Learned estimates of DFT results for known or invented materials.

rhombohedral ordered Ba0.8Sr0.2S [R-3m, No. 166], temperature: 300 K; ML-r2SCAN+rVV10; ρc_v: 1.26 MJ/(m³ K)
ZrRuW6 [Pmm2]; ML-r²SCAN; lowest plasmon energy ħω_pl: 16.5 eV
tetragonal BaNa2O2 [I41/amd, No. 141], sodium vacancy; ML-HSE06 (remark: further charges may be stable); (0/−) charge transition level below the CBM: 3.14 eV
orthorhombic C2H5Li2NO6Se [Pna21, No. 33]; ML-r2SCAN+rVV10; Debye temperature (ΘD): 383 K
Ta2PdPt [P4/mmm]; ML-r²SCAN; formation energy with SOC: -0.49 eV atom⁻¹
YHoAl3In2Sb [P4/mbm]; ML-r²SCAN; elastic tensor component C11: 109 GPa
P2/c ScTaO4(010) on I4/mcm Ba3SiO5(110); ML-r2SCAN+rVV10 with HSE06 band edges; conduction band offset of ScTaO4 with respect to Ba3SiO5: -0.67 eV
triclinic RaC2O2N2H6I2 [P-1, No. 2]; ML-DD-r2SCANH with spin-orbit coupling; DD-r²SCANH Eg(min. direct) − Eg(fundamental): 0.060 eV
TiPt2Ca [Cmcm]; ML-r²SCAN; cohesive energy per atom with spin-orbit coupling (SOC): 5.29 eV atom⁻¹
Fm-3m SrTe(100) on C2/m MnPS3(001); ML-r2SCAN+rVV10 with HSE06 band edges; conduction band offset of SrTe with respect to MnPS3: 1.40 eV
orthorhombic Sm3Rh4As4 [Immm, No. 71]; ML-r²SCAN; ρ × λ (worst axis): 44.6 ×10⁻¹⁶ Ω m²
tetragonal Mn2NbAl [I-4, No. 82]; ML-r²SCAN; interband part of Im ε(ω) at a photon energy of 0.75 eV: 45.8
tetragonal Ta12Ti11Mn3Ir10W2 [P4/mmm, No. 123]; ML-r²SCAN; reflectance at a wavelength of 550 nm: 57.3 %
orthorhombic Ti4V3Ni [Pmmm, No. 47]; ML-r²SCAN; reflectance at a wavelength of 633 nm: 53.0 %
Ni2AgAu9 [P4/mmm]; ML-r²SCAN; inverse volume compressibility: 155 GPa
tetragonal Al2Pd9Bi [P4/mmm, No. 123]; ML-r²SCAN; interband part of Im ε(ω) at a photon energy of 5 eV: 5.67